Source of all values: a machine-learned model estimating the named method's output, not calculations or measurements. Some random noise has been added.

Within the estimated hybrid DFT (HSE06) approximation, the binding energy (positive means attraction) for neutral defects for interstitial Fe complexed with N at a substitutional site in α-germanium takes the value 2.69 eV.
Checked the estimated hybrid DFT (HSE06) E_bind (positive = bound) for neutral defects for a B_i-Se_S pair in 2H-MoS2 and got 0.2 eV.
Estimated pairing energy (positive = bound) for neutral defects for Hf(Al)–Sb(Al) in wurtzite aluminium nitride (P63mc) (estimated hybrid DFT (HSE06)): 0.40 eV.
The relaxed work of separation (cost per unit area of detaching the film, with the impurity on the more favourable face) obtained with estimated DFT (r2SCAN) for an interface holding an amount of O equivalent to 0.25 ML between Ag(001) and Nb2O5(111) (remark: not checked against measurements) is 1.0 J/m².
For P on Ga's site next to P on Zn's site in InGaZnO4 (P2/m, an ordered alloy), the pairing energy (neutral pair from neutral constituents, energy cost of separating the pair) expected from estimated hybrid DFT (HSE06) is 0.3 eV.
For substitutional O on the S site and Pt on the Mo sublattice side by side in single-layer MoS2, the pair dissociation energy (energy needed to split the neutral pair into isolated neutral defects) expected from estimated hybrid DFT (HSE06) is 0.75 eV.
Estimated hybrid DFT (HSE06) puts the association energy (positive = bound) for neutral defects for a vacancy of Ga next to Ba on Zn's site in InGaZnO4 (P2/m, an ordered alloy) at 2.35 eV.
The entry for S on O's site next to interstitial Cu in monoclinic ZrO2 (P21/c) records the estimated hybrid DFT (HSE06) binding energy (energy cost of separating the pair) for neutral defects as about 0.3 eV.
We report the estimated DFT (r2SCAN) relaxed work of separation (impurity left on the energetically preferred surface) for the Ta(110)/AlF3(10-10) boundary decorated with C at 10.8 atoms per nm² (remark: not checked against measurements) as about 1.01 J/m².
If estimated DFT (r2SCAN) is used for Ta(110) on NaCl(001) with F at a dose of 1.1e15 cm^-2 between them (remark: not checked against measurements), the resulting relaxed film-substrate work of separation is about 0.08 J/m².
The estimated DFT (r2SCAN) value of the segregation energy (negative when the best interface site is more stable than a site inside the semiconductor) for the Zn interstitial at the LaS/Ge(001) interface (remark: an idealized interface) is -1.67 eV.
The estimated hybrid DFT (HSE06) data give the total binding energy for a monovacancy with two Te and one S substituted in its first shell in Si-I (remark: all defects neutral) as about 8.5 eV.
With the estimated hybrid DFT (HSE06) functional, the binding energy Eb (neutral pair from neutral constituents, energy released on pairing) for a Sc_Si-H_i pair in silicon-I works out to 2.57 eV.
